All results below come from a machine-learned surrogate that estimates what the named method would give; none is a calculation or measurement. Some random noise has been added.

We report the surrogate r2SCAN meta-GGA work of separation (relaxed, with the impurity staying on whichever surface gives the lower energy) for iridium(111) bonded to hafnium oxide (110) (polar orthorhombic hafnia structure) with an amount of Cl equivalent to 0.82 ML in between (remark: not checked against measurements) as 0.6 J m⁻².
With exchange and correlation described by surrogate HSE06 hybrid DFT, the binding energy E_b for neutral pair from neutral constituents (> 0 is attractive) for the N-Pt pair (N_i–Pt_i) in zinc-blende Si0.5Ge0.5 (ordered alloy) is 2.3 eV.
We consider gold(111)/lanthanum oxide (0001) (A-type sesquioxide type) with 0.31 ML of F between film and substrate (remark: not checked against measurements), for which the surrogate r2SCAN meta-GGA relaxed interfacial work of separation is 0.5 J m⁻².
Using surrogate HSE06 hybrid DFT, we find that the complex binding energy (energy cost of separating the pair) for neutral defects for a substitutional hydrogen atom paired with a substitutional tellurium atom in silicon-I is about 3.1 eV.
If surrogate HSE06 hybrid DFT is used for the As_O–Te_O center in hafnon (hafnium orthosilicate), the resulting binding energy (positive if they attract) (between neutral defects) is 0.96 eV.
For Pt_Zr–Fe_Si in ZrSiO4 (I41/amd, No. 141), the E_bind (neutral pair from neutral constituents, positive means attraction) expected from surrogate HSE06 hybrid DFT is 0.76 eV.
The surrogate HSE06 hybrid DFT result for the vacancy-dopant cluster binding energy (amount by which the neutral cluster lies below all its isolated neutral parts) of a cluster of three Se and one Be substituted next to a vacancy in Si is 9.69 eV.
When F on Ge's site next to interstitial Mn in diamond-cubic Ge (Fd-3m) is treated with surrogate HSE06 hybrid DFT, the pairing energy for neutral pair from neutral constituents (positive = bound) is about 2.5 eV.
If you need the work of separation (relaxed, with the impurity staying on whichever surface gives the lower energy) for a layer of palladium(001) on a substrate of B-terminated dimolybdenum boride (001) (CuAl2 type) with H impurities at 4.9e14 cm⁻² sandwiched between them (remark: not checked against measurements), surrogate r2SCAN meta-GGA gives about 3.4 J m⁻².
[surrogate r2SCAN meta-GGA] The best-site segregation energy (interface minus semiconductor interior) for Se occupying one Si site where ScIr meets silicon(110) (remark: an idealized interface) is -2.8 eV.
For a Nb atom occupying a Ge lattice site neighboring a Nb atom occupying a Ge lattice site (NbGe–NbGe) in zincblende Si$_{0.5}$Ge$_{0.5}$ (No. 216, ordered mixed crystal), the E$_{bind}$ (neutral pair from neutral constituents, isolated defects minus complex) expected from surrogate HSE06 hybrid DFT is about 0.79 eV.
